1. Na2Nb4O11 (space group Immm), interstitial O: ML-r2SCAN with HSE06 band edges (remark: further charges may be stable) transition level above valence band (+1/0) 1.47 eV
2. monoclinic BiNa<sub>3</sub>Cl<sub>6</sub> (space group C2, no. 5): ML-hybrid DFT (HSE06) predicted band gap 4.90 eV
3. triclinic C6H4AgN5(001) (space group P-1), from the bulk band edges: ML-hybrid DFT (HSE06) ionization potential 6.47 eV
4. Y3Ge5 on CdTe(001): ML-r2SCAN with HSE06 band edges (remark: this method failed a lab check) electron barrier 0.13 eV
5. rhombohedral CaGa<sub>2</sub>O<sub>7</sub>B<sub>2</sub> (space group R-3c, no. 167): ML-hybrid DFT (HSE06) predicted band gap 5.86 eV
6. Zn4Cd4Te2Se3S3 (space group P-4m2): ML-r2SCAN+rVV10 (remark: without LO-TO splitting) top optical phonon 294 cm⁻¹
7. RhW gate electrode on a-SiO<sub>2</sub>: ML-DFT (r2SCAN) (remark: a learned potential made the glass) unrelaxed work of separation 0.97 J/m²
8. orthorhombic AlAg<sub>2</sub>Ca(010) surface (space group Pnma, no. 62): ML-DFT (r2SCAN) surface energy 0.99 J/m²
9. trigonal GaPb<sub>2</sub>CsSe<sub>4</sub>(01-11) surface (space group P-3m1, no. 164): ML-DFT (r2SCAN) ionization potential 4.24 eV
10. Sr2PdSn6 (space group Cmce), (010) surface: ML-DFT-PBEsol surface energy 0.71 J/m²
11. rhombohedral BiY<sub>3</sub>O<sub>6</sub>(14-50) surface (space group R-3, no. 148): ML-DFT (r2SCAN) surface energy 0.96 J/m²
12. orthorhombic GaAl<sub>2</sub>LiNa<sub>2</sub>S<sub>6</sub> (space group Pmc2<sub>1</sub>, no. 26): ML-DFT (r2SCAN) (remark: without LO-TO splitting) top optical phonon 505 cm⁻¹
13. Ni(111) on a monoclinic tungsten trioxide-structured WO<sub>3</sub>(001) substrate: ML-r2SCAN+rVV10 with HSE06 band edges electron barrier 0.23 eV
14. AuScHfO5 (space group P21): ML-r2SCAN0 predicted band gap 4.58 eV
15. NiSi<sub>2</sub>(110) [Fm-3m] on a MgGeN<sub>2</sub>(100) [Pna2<sub>1</sub>] substrate: ML-r2SCAN+rVV10 with HSE06 band edges (remark: this method failed a lab check) electron barrier 1.62 eV
16. Y3RuSb6 (space group P1): ML-r2SCAN+rVV10 shear modulus 35.8 GPa
17. Pb3Ru on amorphous HfO2: ML-DFT (r2SCAN) (remark: a learned potential made the glass; this method failed a lab check) effective work function 4.14 eV
18. amorphous iron-yttrium-boron (55 at.% Fe, 36 at.% Y and 9 at.% B): ML-DFT (r2SCAN) (remark: a learned potential made the glass) density 5.67 g/cm³
19. monoclinic zirconium(IV) molybdate(100) surface (space group C2/c, no. 15), from the bulk band edges: ML-hybrid DFT (HSE06) ionization potential 9.52 eV
20. tetragonal CeNaSe<sub>2</sub>(110) surface (space group I4<sub>1</sub>/a, no. 88), from the bulk band edges: ML-r2SCAN+rVV10 ionization potential 3.95 eV
21. monoclinic B<sub>3</sub>ONSe<sub>2</sub>(20-1) surface (space group C2/m, no. 12), from the bulk band edges: ML-DFT (r2SCAN) ionization potential 5.76 eV
22. amorphous tantalum-tellurium-selenium (9 at.% Ta, 45 at.% Te and 46 at.% Se): ML-r2SCAN with HSE06's shift (remark: a learned potential made the glass; this method failed a lab check) predicted Tauc gap 0.82 eV
23. Ba3Sc2CrO9 (space group P63/mmc): ML-DFT (r2SCAN) (remark: without LO-TO splitting) top optical phonon 792 cm⁻¹
24. cubic Ta<sub>3</sub>Cr(110) surface (space group Fm-3m, no. 225): ML-DFT (r2SCAN) adsorption energy of H2O by r2SCAN -0.85 eV
25. cubic Si<sub>8</sub>H<sub>9</sub>BO<sub>5</sub> (space group F-43c, no. 219): ML-r2SCAN+rVV10 mean electron mass 1.15 electron masses
26. crystalline Rh<sub>3</sub>Ti gate electrode on a-HfO<sub>2</sub>: ML-DFT (r2SCAN) (remark: a learned potential made the glass; this method failed a lab check) effective work function 4.46 eV
27. orthorhombic Cu<sub>2</sub>Ga<sub>2</sub>Mn<sub>3</sub>SrSe<sub>8</sub> (space group Cccm, no. 66): ML-hybrid DFT (HSE06) predicted band gap 1.93 eV
28. monoclinic ScAgTeSe(010) surface (space group Cc, no. 9): ML-r2SCAN+rVV10 ionization potential 5.66 eV
29. Ti3In2HgTe4As5 (space group P3m1), (11-20) surface: ML-r2SCAN+rVV10 surface energy 0.71 J/m²
30. Ta(110) on a BN(0001) (layered boron nitride type) substrate: ML-r2SCAN+rVV10 (remark: this method failed a lab check) work of separation 0.43 J/m²
31. monoclinic Al<sub>2</sub>Cu<sub>2</sub>Te<sub>3</sub>Se (space group C2, no. 5), Cr<sub>Cu</sub>: ML-DD-RSH-CAM (remark: further charges may be stable) transition level above valence band (+1/0) 0.89 eV
32. tetragonal ordered CdTe<sub>0.5</sub>S<sub>0.5</sub> (space group I-42d, no. 122), N<sub>S</sub>, in the growth that favours it most: ML-r2SCAN with HSE06 band edges (remark: further charges may be stable) formation energy with Fermi level in mid gap 2.63 eV